Machine-learning estimates, not calculations

estimated r2SCAN+rVV10 predicts that the ThGe(100) [Fm$\bar{3}$m]/BaS$_{3}$(001) [P$\bar{4}$2$_{1}$m] interface (remark: this method failed a lab check: work of separation) has an interfacial work of separation of 1.83 J m-2. estimated r2SCAN+rVV10 gives the Ta$_{3}$N$_{5}$(001) [Cmcm]/BaCu$_{4}$S$_{3}$(010) [Cmcm] interface an interfacial work of separation of 1.22 J m-2. estimated r2SCAN+rVV10 gives the Y$_{2}$C(0001) [R$\bar{3}$m]/Cs(110) [Im$\bar{3}$m] interface an interfacial work of separation of 0.5 J m-2. estimated r2SCAN+rVV10 predicts that Cmcm V2B3(010) on Fm-3m CrN(100) (remark: this method failed a lab check: work of separation) has an interfacial work of separation of 4.47 J m-2. estimated r2SCAN+rVV10 gives the Nb$_{2}$C(100) [Pnma]/BiVO$_{4}$(110) [C2/c] interface (remark: this method failed a lab check: work of separation) an interfacial work of separation of 2.6 J m-2. estimated r2SCAN+rVV10 predicts that F-43m NdPdBi(100) on P42/mnm MgSb2O6(100) has an interfacial work of separation of 2.2 J m-2. estimated r2SCAN+rVV10 predicts that the NiSi(011) [Pnma]/Nb(100) [Im$\bar{3}$m] interface has an interfacial work of separation of 4.35 J m-2. estimated r2SCAN+rVV10 predicts that R-3c Ni3C(01-12) on Pnnm FeAs2(001) (remark: this method failed a lab check: work of separation) has an interfacial work of separation of 3.22 J m-2. estimated r2SCAN+rVV10 gives the Pd(110) [Fm$\bar{3}$m]/Pd$_{20}$Te$_{7}$(11$\bar{2}$0) [R$\bar{3}$] interface an interfacial work of separation of 2.87 J m-2. estimated r2SCAN+rVV10 gives P63/mmc MoS2(0001) on P4/nmm LaOF(100) an interfacial work of separation of 0.43 J m-2. estimated r2SCAN+rVV10 gives the Hf$_{5}$Te$_{4}$(110) [I4/m]/Sr$_{2}$NBr(10$\bar{1}$1) [R$\bar{3}$m] interface (remark: this method failed a lab check: work of separation) an interfacial work of separation of 0.61 J m-2. estimated r2SCAN+rVV10 predicts that P63/mmc Cd(0001) on Fm-3m SnF3(111) (remark: this method failed a lab check: work of separation) has an interfacial work of separation of 0.39 J m-2. estimated r2SCAN+rVV10 gives the Cu$_{3}$Au(111) [Pm$\bar{3}$m]/GdAlO$_{3}$(110) [Pnma] interface (remark: this method failed a lab check: work of separation) an interfacial work of separation of 0.9 J m-2. estimated r2SCAN+rVV10 gives Pnma NiGe(001) on Im-3m Nb(110) an interfacial work of separation of 3.6 J m-2. estimated r2SCAN+rVV10 predicts that Ima2 Ba2In2O5(100) on I4/mmm Ba2ZrO4(001) has an interfacial work of separation of 1.3 J m-2. estimated r2SCAN+rVV10 predicts that the Ag$_{2}$MoO$_{4}$(110) [Fd$\bar{3}$m]/BN(0001) [P6$_{3}$/mmc] interface has an interfacial work of separation of 0.41 J m-2.